Machine-learning estimates, not calculations

Compound; Method; Remark; Result
Ru5Si3(100) covered by Pd(110); surrogate r2SCAN+rVV10; -; ideal work of separation (W_sep) 4.36 J/m²
Pa-3 RuTe2(100) on P63/m LaBr3(11-20); surrogate r2SCAN+rVV10; -; ideal work of separation (W_sep) 0.53 J/m²
R-3m KLaTe2(10-11) on Fd-3m C(111); surrogate r2SCAN+rVV10; -; ideal work of separation (W_sep) 1.82 J/m²
Nb2B3(010) covered by Ir(111); surrogate r2SCAN+rVV10; -; ideal work of separation (W_sep) 5.42 J/m²
P63/mmc Cd(10-11) on Pm-3m BaNbO3(110); surrogate r2SCAN+rVV10; -; ideal work of separation (W_sep) 0.93 J/m²
GaGeTe(0001) covered by Ti3Al(10-10); surrogate r2SCAN+rVV10; this method failed a lab check: work of separation; ideal work of separation (W_sep) 1.73 J/m²
Pbam Y4C5(110) on P-3m1 SrMg2As2(0001); surrogate r2SCAN+rVV10; this method failed a lab check: work of separation; ideal work of separation (W_sep) 1.11 J/m²
MoP(10-11) covered by MnPt(101); surrogate r2SCAN+rVV10; -; ideal work of separation (W_sep) 3.41 J/m²
Pm-3m LaMg(100) on P63/mmc Ti(10-10); surrogate r2SCAN+rVV10; -; ideal work of separation (W_sep) 2.37 J/m²
Sr(001)/B-terminated ScB2(0001) (aluminium diboride structure) interface; surrogate r2SCAN+rVV10; this method has passed no lab check, and failed one on pairs that react; separation work 2.91 J/m²
Ge4As2Te7(0001) covered by Nb2Se3(10-1); surrogate r2SCAN+rVV10; this method failed a lab check: work of separation; ideal work of separation (W_sep) 0.34 J/m²
F-43m BeSe(100) on Pnna GeAsSe(001); surrogate r2SCAN+rVV10; -; ideal work of separation (W_sep) 0.41 J/m²
SiC2N4(110) covered by cubic LaAlO3(110); surrogate r2SCAN+rVV10; -; ideal work of separation (W_sep) 1.17 J/m²
ThN(100) covered by ZrS(001); surrogate r2SCAN+rVV10; -; ideal work of separation (W_sep) 1.72 J/m²
HoHg(100) covered by VIr3(110); surrogate r2SCAN+rVV10; -; ideal work of separation (W_sep) 4.58 J/m²
BaI2(100) covered by ZrMo2(100); surrogate r2SCAN+rVV10; this method failed a lab check: work of separation; ideal work of separation (W_sep) 1.02 J/m²
AlSb(111)A covered by PbF2(111); surrogate r2SCAN+rVV10; -; ideal work of separation (W_sep) 1.24 J/m²
HfRu(100) covered by Pt(110); surrogate r2SCAN+rVV10; -; ideal work of separation (W_sep) 6.26 J/m²
Ta(110)/CaMoO4(112) (scheelite structure) interface; surrogate r2SCAN+rVV10; this method failed a lab check: a work of adhesion's change between two substrates; separation work 2.14 J/m²
CaCN2(01-12) covered by ZrSi2(010); surrogate r2SCAN+rVV10; this method failed a lab check: work of separation; ideal work of separation (W_sep) 1.45 J/m²
NdHg(111) covered by V3Ge(110); surrogate r2SCAN+rVV10; -; ideal work of separation (W_sep) 3.19 J/m²
trigonal SiO2(01-11) covered by SrMg(110); surrogate r2SCAN+rVV10; this method failed a lab check: work of separation; ideal work of separation (W_sep) 2.49 J/m²
MgSb2O6(100) covered by Au(100); surrogate r2SCAN+rVV10; this method failed a lab check: work of separation; ideal work of separation (W_sep) 0.82 J/m²
ε-GaSe(0001) covered by Ti3O(0001); surrogate r2SCAN+rVV10; this method failed a lab check: work of separation; ideal work of separation (W_sep) 1.97 J/m²
Ir(001)/ZrC(110) (rock salt structure) interface; surrogate r2SCAN+rVV10; this method has passed no lab check, and failed one on pairs that react; separation work 5.42 J/m²
CoAl(110)/Ca-terminated CaTiO3(010) (orthorhombic perovskite structure) interface; surrogate r2SCAN+rVV10; this method failed a lab check: a work of adhesion's change between two substrates; separation work 0.94 J/m²
Ba(110) on RuO2(100) (rutile structure); surrogate r2SCAN+rVV10; this method has passed no lab check, and failed one on pairs that react; separation work 3.25 J/m²
F-43m ZnTe(110) on R-3m KYS2(10-14); surrogate r2SCAN+rVV10; -; ideal work of separation (W_sep) 0.42 J/m²
CoF2(100) covered by bcc W(100); surrogate r2SCAN+rVV10; this method failed a lab check: work of separation; ideal work of separation (W_sep) 2.21 J/m²
LiPd(10-10) covered by Zr3Te(100); surrogate r2SCAN+rVV10; -; ideal work of separation (W_sep) 3.18 J/m²
Fm-3m HfN(100) on Fm-3m ScAs(100); surrogate r2SCAN+rVV10; -; ideal work of separation (W_sep) 1.59 J/m²
Sm2O2S(0001) covered by Gd2BiO2(001); surrogate r2SCAN+rVV10; this method failed a lab check: work of separation; ideal work of separation (W_sep) 1.75 J/m²